Neural-network predictions for known or invented materials

Within ML-r2SCAN+rVV10 with HSE06 band edges, I4/mmm Hf3Te2(001) on P42/mnm TiO2(110) (remark: this method failed a lab check) is found to have an electron barrier of 0.6 eV.

Within ML-r2SCAN+rVV10 with HSE06 band edges, Fd-3m Ca2Ta2O7(100) on P63/mmc WSe2(0001), fit 2 is found to have a valence offset (film less substrate) of -0.6 eV.